Estimates, from a fitted model

# ML-estimated polycrystalline Young's modulus [GPa]; ML-estimated bulk modulus [GPa]
As2O15V7: 130, 100
C3Cr2La2: 140, 120
Er1.82Ni20.94Co0.06B6: 233, 210
C2/m Er0.667Yb0.667Lu0.667Ge0.4Si1.6O7: 196, 160
Fe0.4Cr0.6: 242, 190
C4Cl9Eu8O7: 49.0, 42
Cu13Ge126: 92, 70
PtW12: 373, 340